Approximate values from a learned model for real and hypothetical materials (not simulated directly):

Within ML-DFT (PBEsol), the europium beryllium nickel hydride Eu8Be8Ni15H25 (Pm-3m, No. 221) is found to have a mean atomic volume of 9.27 Å³/atom.
the Eu-Ir-Zn compound EuIrZn2 (Cmcm, No. 63) was studied in ML-r2SCAN meta-GGA, where its mean atomic volume equals 19.5 Å³/atom.
Within ML-r2SCAN+U, Ca3FeAlSiO8 (R3m, No. 160) is found to have a mean atomic volume of 11.9 Å³/atom.
Within ML-HSEsol, Li10Lu2SnPb5O16 (Pbca, No. 61) is found to have a mean atomic volume of 12.4 Å³/atom.
Cu16Zn8ThGe7S32 (P-42m) was studied in ML-r2SCAN meta-GGA, where its mean atomic volume equals 18.8 Å³/atom.
Rb2AgCCl6 (P21/c) was studied in ML-r2SCAN+rVV10, where its mean atomic volume equals 25.6 Å³/atom.
TiIr2Rh6 (Pm) was studied in ML-r2SCAN meta-GGA, where its mean atomic volume equals 13.9 Å³/atom.
Within ML-DFT (PBEsol), TaV3SnTe4 (Ama2) is found to have a mean atomic volume of 23.3 Å³/atom.